At the ML-r2SCAN meta-GGA level, Ce3V2Ni12Ir4 (Pm) shows a plasma energy of 1.91 eV.

At the ML-r2SCANh level, triclinic K₂Na₄Hf₃O₉ (potassium sodium hafnium oxide) (P1) shows a formation energy per atom of -2.77 eV per atom.

According to ML-HSE06 hybrid DFT, an oxygen dopant on a fluorine site (O_F) in triclinic Ba(AsF₆)F (P-1) (remark: further charges may be stable) has an acceptor ionization energy (0/-) of 2.73 eV.

According to ML-r2SCAN meta-GGA, a neutral carbon monovacancy (V_C) in rhombohedral HfNbC₂ (hafnium niobium carbide) (R3m) (C-rich growth conditions) has a formation enthalpy of 0.26 eV.

According to ML-r2SCAN+rVV10, a stack of two CuC₆N₆H₄O₂ monolayers (remark: this method failed a lab check) has a work of separation of 0.263 J/m^2.

At the ML-r2SCAN+D3 level, a-Se₀.₈₆Ga₀.₀₅S₀.₀₅Si₀.₀₄ (remark: a learned potential made the glass) shows an energy of formation of -0.04 eV per atom.

According to ML-PBEsol + spin-orbit coupling, Sc2Hf3O3 (P63/mmc) has a bulk resistivity at room temperature of 59 μΩ cm.

At the ML-r2SCAN meta-GGA level, the (001) surface plane of tetragonal Mg₅Tl₃O (magnesium thallium oxide) (P4/nmm) shows a workfunction of 3.96 eV.

At the ML-r2SCAN+rVV10 with HSE06 band edges level, a nitrogen dopant on a selenium site (N_Se) in orthorhombic SrCoRhSe₂S₂ (Fddd) (remark: further charges may be stable) shows an acceptor ionization energy (0/-) of 0.70 eV.

At the ML-r2SCAN+rVV10 level, monoclinic Ba₃Sr₂Ca₂Pb₃Br₂₀ (C2/m) shows an effective mass of a hole (m*_h) of 3.4 mₑ.

According to ML-r2SCAN+rVV10, a neutral P vacancy in Y8P3S4 (C2/m) (P-rich) has a formation enthalpy of 4.46 eV.

At the ML-r2SCAN+rVV10 level, Bi4InSe7 (R-3m) shows a formation energy per atom of -0.42 eV per atom.

At the ML-r2SCAN+rVV10 level, the Ga(010)/PtSi(011) interface (remark: this method failed a lab check) shows a work of separation of 2.07 J/m^2.

According to ML-HSE06 hybrid DFT, tetragonal ScPt₅Sb (scandium platinum antimonide) (P4/mmm) has a predicted band gap of 0.00 eV.

At the ML-r2SCAN+rVV10 level, a-Te₀.₅₆In₀.₁₉Sb₀.₁₅Hf₀.₁ (remark: a learned potential made the glass) shows a volumetric mass density of 6.26 g/cm³.

According to ML-r2SCAN meta-GGA, triclinic C₁₅H₁₈N₂O₅ (P-1) has an effective mass of a hole (m*_h) of 10.7 mₑ.

According to ML-r2SCAN with HSE06 band edges, a chlorine dopant on an oxygen site (Cl_O) in tetragonal LuNbO₄ (lutetium niobium oxide) (I4₁/a) (remark: further charges may be stable) has a (+/0) thermodynamic transition level above the valence band edge of 3.88 eV.

According to ML-r2SCAN meta-GGA, tetragonal Y₂AlAsO₇ (P-4m2) has a low-frequency dielectric constant of 13.1.

According to ML-r2SCAN meta-GGA, orthorhombic Ca₂SiO₄ (Pna2₁) has a bulk elastic modulus of 98 GPa.

According to ML-r2SCAN meta-GGA, Ca4IrMn (C2/c) has a plasma energy of 2.03 eV.

At the ML-r2SCAN+rVV10 level, a-S₀.₄Ti₀.₃₃Se₀.₁₄Te₀.₁₃ (remark: a learned potential made the glass) shows a volumetric mass density of 4.00 g/cm³.

At the ML-r2SCAN meta-GGA level, Rh at infinite dilution in hexagonal Ti (P6₃/mmc) shows a solution energy E_sol (elemental solute reference) of -0.89 eV.

At the ML-r2SCAN with HSE06's shift level, a-Zn₀.₅Sn₀.₃₈W₀.₁₂O₁.₆₂ (remark: a learned potential made the glass; this method failed a lab check) shows a predicted Tauc gap of 3.05 eV.

At the ML-r2SCAN+rVV10 level, amorphous hafnium yttrium calcium oxynitride (Hf₀.₄₄Y₀.₄₂Ca₀.₁₄O₁.₃₀₅N₀.₂₃) (remark: a learned potential made the glass) shows a formation energy E_f of -3.40 eV per atom.

According to ML-r2SCAN meta-GGA, triclinic YZn₇ intermetallic (P1) has a predicted band gap of 0.00 eV.

According to ML-r2SCAN meta-GGA, the interface between In₃Cu and a-ZrO₂ (remark: a learned potential made the glass; this method failed a lab check) has an effective metal work function of 4.03 eV.

According to ML-r2SCAN meta-GGA, the (103) surface plane of tetragonal BaHg₂As₂ (barium mercury arsenide) (I4₁/amd) has a surface energy σ of 0.39 J/m^2.

According to ML-HSE06 hybrid DFT, orthorhombic Rb₂TiSe₃ (rubidium titanium selenide) (Cmcm) has a predicted band gap of 1.65 eV.

At the ML-r2SCAN+rVV10 with HSE06 band edges level, the CaGa₄O₇(100)/ZnSiN₂(010) interface shows a valence band offset E_v(CaGa₄O₇) − E_v(ZnSiN₂) of -0.82 eV.

According to ML-r2SCAN+rVV10 with HSE06 band edges, Al(111)/monolayer MoSSe (Se side down) (remark: this method failed a lab check) has an n-type SBH of 0.68 eV.

According to ML-r2SCAN+rVV10, triclinic K₂Ba₆Li₃Ag₂Pd₃ (P1) has a plasma energy of 1.77 eV.

At the ML-r2SCAN+rVV10 with HSE06 band edges level, the SiC₂N₄(100)/monoclinic BiVO₄(010) interface shows a valence band offset E_v(SiC₂N₄) − E_v(BiVO₄) of 0.36 eV.